ML-DFT (r2SCAN) predicts that the (22-41) surface plane of TaPtAl intermetallic (space group No. 189) has a workfunction of 4.51 eV. ML-DFT (r2SCAN) gives the cobalt–platinum anti-site defect pair in Ca8Co16Ni3Pt21 intermetallic (space group No. 191) (charge: 0) a defect formation energy E_form of a closely spaced antisite pair of 0.14 eV.